According to ML-r²SCAN, Sr$_{10}$Y (space group No. 12) has a plasma frequency of 1.63 eV.
At the ML-r²SCAN level, Ca$_2$Hf$_2$FeB$_4$ (space group No. 156) shows a plasma frequency of 2.32 eV.
At the ML-r²SCAN level, Y2IrAuAl4 (space group Amm2, orthorhombic) shows a plasma frequency of 3.74 eV.
At the ML-r2SCAN+rVV10 level, Eu$_3$S$_2$ (space group No. 166) shows a plasma frequency of 1.07 eV.